Values estimated by a neural network for real and hypothetical materials (not simulated directly).

Q: What does ML-HSE06 on a learned potential's paths give for V$_{O}$ migration in MoSc$_3$O$_6$ [R$\bar{3}$] (ion charge: -2, path: the easiest)?
A: The migration barrier is 1.2 eV.

Task: estimate the ML-HSE06 on a learned potential's paths result for Sr migration by the vacancy mechanism in SrBi2Pa2O9 [Cmc21] (charge: 2, path: the easiest).
Answer: migration barrier 3.4 eV

Q: What does ML-r²SCAN on a learned potential's paths give for In$_{i}$ migration in In$_4$Sr [C2/m] (path: the easiest)?
A: The migration barrier is 0.3 eV.

Task: estimate the ML-r²SCAN+rVV10 on a learned potential's paths result for Ac$_{i}$ migration in AcSbS$_3$ [Pnma] (ion charge: 3, path: the easiest).
Answer: migration barrier 1.0 eV

Task: estimate the ML-r²SCAN on a learned potential's paths result for La migration by the vacancy mechanism in Ba3La2Mg18Zn [Imm2] (path: the easiest).
Answer: migration barrier 1.4 eV

Task: estimate the ML-r²SCAN on a learned potential's paths result for V$_{Ge}$ migration in iron digermanide [P4$_2$/mnm] (path: the easiest).
Answer: migration barrier 0.5 eV

Task: estimate the ML-r²SCAN on a learned potential's paths result for V$_{B}$ migration in BCeGe [P4/nmm] (path: the easiest).
Answer: migration barrier 1.9 eV

Q: What does ML-r²SCAN on a learned potential's paths give for Al migration by the interstitial mechanism in MoAl2 [P6222] (path: the easiest)?
A: The migration barrier is 0.5 eV.

Task: estimate the ML-r²SCAN on a learned potential's paths result for V$_{Sr}$ migration in Sr$_4$EuO$_{10}$B$_3$ [Cm] (ion charge: 2, path: the easiest).
Answer: migration barrier 0.9 eV

Task: estimate the ML-r²SCAN+rVV10 on a learned potential's paths result for Cd$_{i}$ migration in CdMgBaSb$_2$ [R3m] (ion charge: 2, path: the easiest).
Answer: migration barrier 0.5 eV

Task: estimate the ML-r²SCAN+rVV10 on a learned potential's paths result for V$_{Cl}$ migration in potassium chloropalladite [P4/mmm] (ion charge: -1, path: the easiest).
Answer: migration barrier 0.6 eV

Q: What does ML-HSE06 on a learned potential's paths give for Li$_{i}$ migration in Li$_8$SbNb$_7$O$_{24}$ [R3] (ion charge: 1, path: the easiest)?
A: The migration barrier is 0.8 eV.

Q: What does ML-r²SCAN on a learned potential's paths give for N migration by the vacancy mechanism in CN [F-43m] (charge: -3, path: the easiest)?
A: The migration barrier is 2.9 eV.

Q: What does ML-r²SCAN on a learned potential's paths give for V$_{Ni}$ migration in Zn$_3$Ni$_{20}$Ge$_6$ [Fm$\bar{3}$m] (path: the easiest)?
A: The migration barrier is 0.8 eV.

Task: estimate the ML-r²SCAN on a learned potential's paths result for Ni$_{i}$ migration in Ni$_4$ErAs$_2$ [P4$_2$/mnm] (path: the easiest).
Answer: migration barrier 0.7 eV

Q: What does ML-HSE06 on a learned potential's paths give for Te$_{i}$ migration in ZnBeTe$_2$ [P$\bar{4}$m2] (path: the easiest)?
A: The migration barrier is 0.2 eV.